Output of a DFT surrogate for known or invented materials:

When Zn2YbCa4Cs2F14 (space group P1, No. 1) is calculated with ML-r²SCAN, the plasma frequency is 0.67 eV.
When Au2RhPtAl2Hf2 (space group F-43m, No. 216) is calculated with ML-r²SCAN, the plasma frequency is 4.98 eV.
When Mg6V3Zn2NiPt6 (space group I4/mmm) is calculated with ML-r²SCAN, the plasma frequency is 3.18 eV.
When TiNbMg2 (space group P3m1) is calculated with ML-r²SCAN, the plasma frequency is 3.56 eV.
When Ir3Re3Fe8V3Al2 (space group P-3m1, No. 164) is calculated with ML-r²SCAN, the plasma frequency is 2.29 eV.
When Y4SbTe3 (space group Cmmm, No. 65) is calculated with ML-r²SCAN, the plasma energy in r2SCAN is 4.17 eV.
When Ca2La2CIr2 (space group I4/mmm, No. 139) is calculated with ML-r²SCAN, the plasma frequency is 2.96 eV.
We ran ML-r²SCAN on Zn2Cu2Ca (space group I4/mmm, No. 139) and found that its plasma frequency is 6.76 eV.
When Al5PtIrSr (space group Imm2, No. 44) is calculated with ML-r²SCAN, the plasma frequency is 4.77 eV.
We ran ML-r²SCAN on Ca2Pt4MgSi3 (space group P-4m2) and found that its plasma frequency is 4.56 eV.
We ran ML-r²SCAN on Zn4IrZr5 (space group P4/mmm, No. 123) and found that its plasma frequency is 2.51 eV.
When La3Ru2Ag (space group P4/mmm) is calculated with ML-r²SCAN, from the Fermi surface, the mean plasma frequency is 3.55 eV.
When IrAg3Ni2Al9 (space group Cmme, No. 67) is calculated with ML-r²SCAN, the plasma frequency is 4.50 eV.
We ran ML-r²SCAN on Sn2LaSe4 (space group Cmcm, No. 63) and found that its plasma frequency is 2.20 eV.
When AuCuCaSr (space group R-3, No. 148) is calculated with ML-r²SCAN, the plasma energy in r2SCAN is 3.56 eV.
When PtSr2Sb2 (space group P422, No. 89) is calculated with ML-r²SCAN, from the Fermi surface, the mean plasma frequency is 2.07 eV.
We ran ML-r²SCAN on Am3SbS3 (space group C2/m) and found that its plasma frequency is 1.49 eV.
When Na7Cd (space group Fm-3m) is calculated with ML-r²SCAN, the plasma frequency is 5.30 eV.
When MgCa3Ba4 (space group P4/mmm, No. 123) is calculated with ML-r²SCAN, the plasma frequency is 2.06 eV.
When RhSc2Ca2 (space group C2/c, No. 15) is calculated with ML-r²SCAN, the plasma frequency is 2.08 eV.
When Ga4W3Si2 (space group C2, No. 5) is calculated with ML-r²SCAN, the plasma frequency is 2.99 eV.
When Rh3Pt9Sn12Zn4La32 (space group Pm-3m, No. 221) is calculated with ML-r²SCAN, the plasma frequency is 1.85 eV.
When Pu3SrRb4O8 (space group R-3m, No. 166) is calculated with ML-r²SCAN+U, the plasma frequency is 0.38 eV.
We ran ML-r²SCAN on Ga2ZnHf3 (space group Cmmm, No. 65) and found that its plasma frequency is 4.18 eV.
We ran ML-r²SCAN on Tl11S16 (space group P-4m2) and found that its plasma frequency is 1.37 eV.
We ran ML-r²SCAN on Sc6PdIn2 (space group P-62m) and found that its plasma frequency is 2.75 eV.
We ran ML-r²SCAN on Mg7Sc14Ga6Pd (space group P-4m2) and found that its plasma frequency is 1.77 eV.
We ran ML-r²SCAN on AlZnTa (space group Amm2, No. 38) and found that its plasma frequency is 2.58 eV.
We ran ML-r²SCAN on Ag4In3ZrMgEu3 (space group Pnma, No. 62) and found that its plasma frequency is 2.11 eV.
We ran ML-r²SCAN on Al2Pd3Ti4 (space group C2/m, No. 12) and found that its plasma frequency is 2.32 eV.
We ran ML-r²SCAN on ZnCrIrMo (space group I-4m2, No. 119) and found that its plasma frequency is 3.28 eV.
We ran ML-r²SCAN on La6Y6Co3AgHg2 (space group Pmmm) and found that its plasma frequency is 2.05 eV.